Estimates, from a fitted model

# ML-estimated formation energy [eV atom⁻¹]; ML-estimated volume per atom [Å³/atom]; ML-estimated compression modulus [GPa]; ML-estimated elastic modulus [gigapascals]; ML-estimated melting temperature [K]
AuOF: -0.51 13.69 66 72 836
ZnCl2(H2O)2: -1.19 13.41 18.9 25 451
Zr2Ca: 0.01 28.0 52 61 1385
HfN0.64O0.16 (No. 225): -1.89 12.76 248 320 2976
Cs3Zr4Bi4N3O20: -2.00 16.18 57 75 1212
WNi3: -0.08 11.87 245 280 1746
FeMg3Sc8: -0.13 22.8 59 80 1207
InOs: 0.17 17.49 180 200 1836